Crystal  Symmetry  System  Functional  κ_L (isotopically pure) [W/m·K]
PrScO3  Pnma  at 300 K  ML-r²SCAN  6
CeAlH₆  No. 166  absolute temperature 300 K  ML-r²SCAN  10